Machine-learning estimates, not calculations

[ML-HSE06] monoclinic HfO2 [P21/c], Si on O's site next to interstitial H (remark: shallow levels aren't counted): (5+/3+) transition level below the conduction band = 3.49 eV
[ML-estimated HSE06] 4H-SiC, chlorine atom occupying a silicon lattice site next to a chlorine atom occupying a silicon lattice site (remark: shallow levels aren't counted): (1+/0) donor level below the conduction band = 1.21 eV